ML-HSE06+SOC gives the junction between In0.6875Ga0.3125As0.4375P0.5625 and In0.4375Al0.4375Ga0.125As on a (001) GaAs substrate (remark: this method failed a lab check) a CBM of In0.4375Al0.4375Ga0.125As relative to In0.6875Ga0.3125As0.4375P0.5625 of 0.31 eV. ML-HSE06+SOC predicts that the junction between AlN and InAlN (In fraction 0.25) on a (0001) In0.125Al0.75Ga0.125N substrate (remark: this method failed a lab check) has a CBM of In0.25Al0.75N relative to AlN of -1.34 eV. ML-HSE06+SOC predicts that the junction between ZnCdSe (Zn fraction 0.5) and Al0.0625Ga0.9375As0.75P0.25 on a (001) InP substrate (remark: this method failed a lab check) has a CBM of Al0.0625Ga0.9375As0.75P0.25 relative to Zn0.5Cd0.5Se of 0.17 eV. ML-HSE06+SOC gives the junction between AlGaAs (Al fraction 0.125) and SiGe (Ge fraction 0.28125) on a (110) Hg0.0625Mg0.9375S substrate (remark: this method failed a lab check) a CBM of Si0.71875Ge0.28125 relative to Al0.125Ga0.875As of -0.28 eV. ML-HSE06+SOC predicts that the junction between MgSe and ZnMgSe (Zn fraction 0.5625) on a (001) MgS substrate (remark: this method failed a lab check) has a CBM of Zn0.5625Mg0.4375Se relative to MgSe of -0.25 eV. ML-HSE06+SOC predicts that the junction between GaP and AlAs on a (001) GaAs substrate (remark: this method failed a lab check) has a CBM of AlAs relative to GaP of 0.06 eV. ML-HSE06+SOC predicts that the junction between InGaAs (In fraction 0.5625) and In0.375Al0.5625Ga0.0625As on a (110) GaAs substrate (remark: this method failed a lab check) has a CBM of In0.375Al0.5625Ga0.0625As relative to In0.5625Ga0.4375As of 0.48 eV. ML-HSE06+SOC predicts that the junction between InAlAs (In fraction 0.4375) and InAlP (In fraction 0.6875) on a (110) GaAs substrate (remark: this method failed a lab check) has a CBM of In0.6875Al0.3125P relative to In0.4375Al0.5625As of 0.11 eV. ML-HSE06+SOC predicts that the junction between InAlAs (In fraction 0.3125) and InAlAs (In fraction 0.6875) on a (001) GaAs substrate (remark: this method failed a lab check) has a CBM of In0.6875Al0.3125As relative to In0.3125Al0.6875As of -0.41 eV. ML-HSE06+SOC gives Hg0.625Zn0.375S/In0.25Al0.75As0.5625Sb0.4375 on GaAs0.5625Sb0.4375(110) (remark: this method failed a lab check) a CBM of In0.25Al0.75As0.5625Sb0.4375 relative to Hg0.625Zn0.375S of 1.27 eV. ML-HSE06+SOC gives the junction between InAlSb (In fraction 0.1875) and In0.6875Ga0.3125As0.125P0.875 on a (110) GaAs substrate (remark: this method failed a lab check) a CBM of In0.6875Ga0.3125As0.125P0.875 relative to In0.1875Al0.8125Sb of 0.23 eV. ML-HSE06+SOC gives the junction between In0.75Al0.25As0.875Sb0.125 and Al0.5Ga0.5As0.375Sb0.625 on a (001) GaSb substrate (remark: this method failed a lab check) a CBM of Al0.5Ga0.5As0.375Sb0.625 relative to In0.75Al0.25As0.875Sb0.125 of 0.73 eV. ML-HSE06+SOC predicts that the junction between GaAsP (P fraction 0.25) and ZnSeS (S fraction 0.125) on a (001) In0.125Ga0.875As substrate (remark: this method failed a lab check) has a CBM of ZnSe0.875S0.125 relative to GaAs0.75P0.25 of 0.04 eV. ML-HSE06+SOC gives In0.4375Al0.5625As0.5625P0.4375/In0.8125Ga0.1875As on InAs(001) (remark: this method failed a lab check) a CBM of In0.8125Ga0.1875As relative to In0.4375Al0.5625As0.5625P0.4375 of -0.85 eV. ML-HSE06+SOC gives Si0.15625Ge0.84375/Zn0.1875Mg0.8125S on Al(110) (remark: this method failed a lab check) a CBM of Zn0.1875Mg0.8125S relative to Si0.15625Ge0.84375 of 0.37 eV. ML-HSE06+SOC gives the junction between AlGaN (Al fraction 0.75) and Mg0.125Cd0.125Zn0.75O on a (0001) ZnO substrate (remark: this method failed a lab check) a CBM of Mg0.125Cd0.125Zn0.75O relative to Al0.75Ga0.25N of -1.34 eV. ML-HSE06+SOC predicts that the junction between Al0.6875Ga0.3125As0.875Sb0.125 and Al0.25Ga0.75As0.875P0.125 on a (001) Ge substrate (remark: this method failed a lab check) has a CBM of Al0.25Ga0.75As0.875P0.125 relative to Al0.6875Ga0.3125As0.875Sb0.125 of -0.02 eV. ML-HSE06+SOC predicts that the junction between CdSSe (Se fraction 0.9375) and GaSb on a (110) GaSb substrate (remark: this method failed a lab check) has a CBM of GaSb relative to CdS0.0625Se0.9375 of 0.68 eV. ML-HSE06+SOC gives the junction between In0.25Ga0.75As0.4375P0.5625 and InP on a (001) GaAs substrate (remark: this method failed a lab check) a CBM of InP relative to In0.25Ga0.75As0.4375P0.5625 of -0.23 eV. ML-HSE06+SOC predicts that the junction between InGaAs (In fraction 0.1875) and GaAs on a (001) Si substrate (remark: this method failed a lab check) has a CBM of GaAs relative to In0.1875Ga0.8125As of 0.19 eV. ML-HSE06+SOC predicts that InP0.5625Sb0.4375/In0.5Al0.5As0.5Sb0.5 on In0.625Ga0.375As(001) (remark: this method failed a lab check) has a CBM of In0.5Al0.5As0.5Sb0.5 relative to InP0.5625Sb0.4375 of 0.46 eV. ML-HSE06+SOC gives the junction between SiGe (Ge fraction 0.1875) and SiGe (Ge fraction 0.15625) on a (110) Si substrate (remark: this method failed a lab check) a CBM of Si0.84375Ge0.15625 relative to Si0.8125Ge0.1875 of -0.01 eV. ML-HSE06+SOC predicts that the junction between Hg0.6875Mg0.3125Se0.625Te0.375 and InAsP (P fraction 0.875) on a (001) InAs substrate (remark: this method failed a lab check) has a CBM of InAs0.125P0.875 relative to Hg0.6875Mg0.3125Se0.625Te0.375 of 0.36 eV. ML-HSE06+SOC predicts that the junction between CdSeTe (Te fraction 0.6875) and CdSeTe (Te fraction 0.3125) on a (110) InP substrate (remark: this method failed a lab check) has a CBM of CdSe0.6875Te0.3125 relative to CdSe0.3125Te0.6875 of -0.19 eV. ML-HSE06+SOC gives the junction between GaP and In0.0625Al0.9375As0.5Sb0.5 on a (001) InP substrate (remark: this method failed a lab check) a CBM of In0.0625Al0.9375As0.5Sb0.5 relative to GaP of 0.59 eV. ML-HSE06+SOC predicts that the junction between In0.1875Al0.625Ga0.1875N and In0.0625Al0.3125Ga0.625N on a (10−10) GaN substrate (remark: this method failed a lab check) has a CBM of In0.0625Al0.3125Ga0.625N relative to In0.1875Al0.625Ga0.1875N of 0.02 eV. ML-HSE06+SOC predicts that the junction between GeSn (Sn fraction 0.125) and SiGe (Ge fraction 0.59375) on a (001) Si substrate (remark: this method failed a lab check) has a CBM of Si0.40625Ge0.59375 relative to Ge0.875Sn0.125 of -0.04 eV. ML-HSE06+SOC gives In0.6875Al0.3125P/Si0.34375Ge0.65625 on GaAs(001) (remark: this method failed a lab check) a CBM of Si0.34375Ge0.65625 relative to In0.6875Al0.3125P of -0.33 eV. ML-HSE06+SOC gives the junction between AlPSb (Sb fraction 0.5) and ZnSe on a (110) InP substrate (remark: this method failed a lab check) a CBM of ZnSe relative to AlP0.5Sb0.5 of -0.45 eV. ML-HSE06+SOC gives the junction between GaSb and Hg0.25Cd0.625Mg0.125Se0.625Te0.375 on a (001) ZnTe substrate (remark: this method failed a lab check) a CBM of Hg0.25Cd0.625Mg0.125Se0.625Te0.375 relative to GaSb of -0.63 eV. ML-HSE06+SOC predicts that In0.8125Al0.1875As/In0.75Al0.25As0.6875Sb0.3125 on GaSb(001) (remark: this method failed a lab check) has a CBM of In0.75Al0.25As0.6875Sb0.3125 relative to In0.8125Al0.1875As of 0.19 eV. ML-HSE06+SOC predicts that the junction between MgTe and AlSb on a (001) Hg0.625Zn0.375Te substrate (remark: this method failed a lab check) has a CBM of AlSb relative to MgTe of -0.41 eV.